compound & symmetry & system & theory & remark & donor level (1+/0) above Ev [eV] \\
\hline
PbSe & Fm-3m & Br on Se's site & ML-r2SCAN+rVV10 with HSE06 band edges & further charges may be stable & 0.74 \\
SrK2As4O12 & I-4, No. 82 & K(i) defect & ML-DD-RSH-CAM & further charges may be stable & 7.38 \\
AlGaP2 & Pmc2_1, No. 26 & P(i) defect & ML-r2SCAN with HSE06 band edges & further charges may be stable & 1.03 \\
AsRb2S4 & P4/nnc & Br on S's site & ML-r2SCAN with HSE06 band edges & further charges may be stable & 1.12 \\
CaSrSi & Pnma, No. 62 & P(Si) defect & ML-HSE & further charges may be stable & 0.85 \\
VSr2N3 & C2/c, No. 15 & Pd(N) defect & ML-r2SCAN with HSE06 band edges & further charges may be stable & 1.28 \\
BaScAgSe3 & Cmcm & Se vacancy & ML-r2SCAN+rVV10 with HSE06 band edges & further charges may be stable & 0.82 \\
Cu2HfTe3 & C2/m & Gd on Cu's site & ML-HSE & further charges may be stable; 4f levels left out & 0.43 \\
yttrium(III) selenide & Fddd, No. 70 & As(Se) defect & ML-HSE & further charges may be stable & 0.45 \\
Sb2Te2S & C2/m, No. 12 & Te(Sb) defect & ML-r2SCAN+rVV10 with HSE06 band edges & further charges may be stable & 0.53 \\
Ca3AsF3 & Pm-3m, No. 221 & As(F) defect & ML-DD-RSH-CAM & further charges may be stable & 1.00 \\
Co3TiHf2Rb3S9 & P-42c, No. 112 & Co(S) defect & ML-HSE & further charges may be stable & 0.80 \\
cobalt phosphosulfide & Pbca, No. 61 & Pt(Co) defect & ML-HSE & further charges may be stable & 1.45 \\
Ti3Hf3N8 & P3_112, No. 151 & N(Ti) defect & ML-HSE & further charges may be stable & 0.72 \\
gallium oxide & R-3c, No. 167 & Rh(Ga) defect & ML-r2SCAN with HSE06 band edges & further charges may be stable & 1.71 \\
Ge21PtN30 & Pmn21 & C on N's site & ML-HSE & further charges may be stable & 0.34 \\
AlCuSeS & I2_12_12_1, No. 24 & H(i) defect & ML-r2SCAN with HSE06 band edges & further charges may be stable & 1.02 \\
PtTiGe & F-43m, No. 216 & As(Ge) defect & ML-DD-RSH-CAM & further charges may be stable & 1.45 \\
LiAc2RuO6 & C2/m & Li vacancy & ML-r2SCAN with HSE06 band edges & further charges may be stable & 0.48 \\
BeGeAs2 & I-42d & Te on As's site & ML-r2SCAN with HSE06 band edges & further charges may be stable & 1.19 \\
Hf7TiO16 & P-42m & O vacancy & ML-r2SCAN with HSE06 band edges & further charges may be stable & 4.13 \\
Na2Si3P3 & C2/m, No. 12 & V(P) defect & ML-r2SCAN+rVV10 with HSE06 band edges & further charges may be stable & 0.75 \\
BeHgS2 & Pna2_1, No. 33 & Al(Be) defect & ML-HSE & further charges may be stable & 2.58 \\
ZnCs3H5 & I4/mcm, No. 140 & Ca(Cs) defect & ML-r2SCAN with HSE06 band edges & further charges may be stable & 3.34 \\
cadmium carbonate & R-3c, No. 167 & Cl(O) defect & ML-HSE & further charges may be stable & 3.77 \\
HgMg4S5 & I4/m, No. 87 & Mg(i) defect & ML-r2SCAN+rVV10 with HSE06 band edges & further charges may be stable & 1.67 \\
HgMg3S4 & P-4m2, No. 115 & P(S) defect & ML-DD-RSH-CAM & further charges may be stable & 1.51 \\
ZrSr6O8 & Fm-3m, No. 225 & La(Sr) defect & ML-DD-RSH-CAM & further charges may be stable & 6.39 \\
Zn2MoO7Te & P2_1, No. 4 & N(O) defect & ML-r2SCAN with HSE06 band edges & further charges may be stable & 1.28 \\
InSr3P3 & P-42_1c, No. 114 & V(P) defect & ML-r2SCAN+rVV10 with HSE06 band edges & further charges may be stable & 1.30 \\
Ga2CaAs2 & R-3m, No. 166 & O(As) defect & ML-r2SCAN with HSE06 band edges & further charges may be stable & 0.01 \\
Ce2Na3SeN11 & P2_1, No. 4 & S(Se) defect & ML-DD-RSH-CAM & further charges may be stable & 0.71 \\